Estimates for ideal, clean interfaces

formula	theory	remark	work of separation [J/m²]
Zn(0001) on top of Ti-terminated Ti₃SiC₂(0001)	surrogate r²SCAN+rVV10	this method has passed no lab check, and failed one on pairs that react	3.41
Li(111) [Im3̄m]/Ta(100) [Im3̄m] stack	surrogate r²SCAN+rVV10	-	1.97
Zr₃Te(110) [I4̄]/ScPt₃(110) [Pm3̄m] stack	surrogate r²SCAN+rVV10	-	5.81
Zr₃O(112̄3) [R3̄c]/PtSn(101̄1) [P6₃/mmc] stack	surrogate r²SCAN+rVV10	-	3.56